Estimates from a network trained on simulations for possibly hypothetical materials

ML-DFT-r2SCAN run on LaCu3S3 [R-3], neutral V_{S}, S-rich growth conditions finished: formation energy = 3.51 eV
ML-DFT-r2SCAN run on Y6InO12 [R-3], neutral V_{In}, In-rich growth conditions finished: formation energy = 7.11 eV
ML-DFT-r2SCAN run on La3Fe13B2 [P6/mmm], neutral Fe vacancy, Fe-rich finished: formation energy = 1.38 eV
ML-DFT-r2SCAN run on CaSc2Cu2O6 [I4/mmm], neutral V_{Ca}, Ca-rich growth conditions finished: formation energy = 7.19 eV
ML-DFT-r2SCAN run on ThPt3 [P63/mmc], neutral Pt vacancy, Pt-rich finished: formation energy = 1.12 eV
ML-DFT-r2SCAN run on TlBa2TaO6 [Fm-3m], neutral V_{O}, O-rich growth conditions finished: formation energy = 2.83 eV
ML-DFT-r2SCAN run on Er5NiS4 [I4/m], neutral V_{Er}, Er-rich growth conditions finished: formation energy = 2.65 eV
ML-r2SCAN+rVV10 run on GeAs4Se8 [F-43m], neutral V_{Se}, Se-rich growth conditions finished: formation energy = 0.92 eV
ML-r2SCAN+rVV10 run on Cd2SO [P-4m2], neutral V_{Cd}, Cd-rich growth conditions finished: formation energy = 3.78 eV
ML-DFT-r2SCAN run on AuRu2Al2B [P4/mmm], neutral V_{Ru}, Ru-rich growth conditions finished: formation energy = 2.08 eV
ML-DFT-r2SCAN run on Ta2AlGaO8 [I4_1/a], neutral V_{O}, O-rich growth conditions finished: formation energy = 5.53 eV
ML-DFT-r2SCAN run on Ti5MoGe6 [C2/m], neutral Ge vacancy, Ge-rich finished: formation energy = 1.36 eV
ML-DFT-r2SCAN run on Rb8OBr3Cl3 [R-3m], neutral V_{O}, O-rich growth conditions finished: formation energy = 4.00 eV
ML-DFT-r2SCAN run on Ca4CuAsS3 [P63/mmc], neutral Cu vacancy, Cu-rich finished: formation energy = 0.15 eV
ML-DFT-r2SCAN run on RhPt2Ag [R-3m], neutral V_{Rh}, Rh-rich growth conditions finished: formation energy = 0.93 eV
ML-DFT-r2SCAN run on ScCoPt [Pnma], neutral V_{Pt}, Pt-rich growth conditions finished: formation energy = 2.77 eV
ML-DFT-r2SCAN run on Fe3AsSi2 [P6/mmm], neutral V_{Fe}, Fe-rich growth conditions finished: formation energy = 1.35 eV
ML-DFT-r2SCAN run on ScZr5C3 [C2/m], neutral V_{C}, C-rich growth conditions finished: formation energy = 2.44 eV
ML-DFT-r2SCAN run on Mn7Ir8Cd5 [I4/mmm], neutral V_{Mn}, Mn-rich growth conditions finished: formation energy = 1.79 eV
ML-DFT-r2SCAN run on Mg2Cr3Se4 [P1], neutral Se vacancy, Se-rich finished: formation energy = 3.37 eV
ML-r2SCAN+rVV10 run on La8GeBi3Te4 [R-3m], neutral V_{Te}, Te-rich growth conditions finished: formation energy = 4.66 eV
ML-DFT-r2SCAN run on Zr3Cd3N [Fd-3m], neutral V_{N}, N-rich growth conditions finished: formation energy = 4.40 eV
ML-r2SCAN+rVV10 run on La6As2Te3S [C2/m], neutral La vacancy, La-rich finished: formation energy = 2.88 eV
ML-DFT-r2SCAN run on MgCuSb [F-43m], neutral V_{Mg}, Mg-rich growth conditions finished: formation energy = 0.64 eV
ML-DFT-r2SCAN run on CrB-type manganese monoboride, neutral V_{B}, B-rich growth conditions finished: formation energy = 2.11 eV
ML-r2SCAN+rVV10 run on AsS (arsenic monosulfide) [Fm-3m], neutral V_{S}, S-rich growth conditions finished: formation energy = 0.16 eV
ML-r2SCAN+rVV10 run on C15H10ClFO2S [P-1], neutral V_{Cl}, Cl-rich growth conditions finished: formation energy = 2.51 eV
ML-DFT-r2SCAN run on Ti2Ga3 [Fdd2], neutral V_{Ga}, Ga-rich growth conditions finished: formation energy = 1.88 eV
ML-DFT-r2SCAN run on ZnGa2 [Fm-3m], neutral V_{Ga}, Ga-rich growth conditions finished: formation energy = 0.25 eV
ML-DFT-r2SCAN run on Ni3AuSi4 [P2_1/m], neutral V_{Au}, Au-rich growth conditions finished: formation energy = 1.07 eV
ML-DFT-r2SCAN run on Sr2CoSbAsO3 [P4/nmm], neutral V_{O}, O-rich growth conditions finished: formation energy = 4.22 eV
ML-DFT-PBEsol run on Ti2Co3Sn2 [P-4m2], neutral V_{Sn}, Sn-rich growth conditions finished: formation energy = 3.11 eV